{"compound": "CaSnTe2", "space_group": "P-3m1", "system": "interstitial H", "method": "an ML model of the study of a defect (r2SCAN, against HSE06's band edges)", "remark": "further charges may be stable", "defect's formation energy in mid-gap, under the growth that favours it [eV]": 1.5}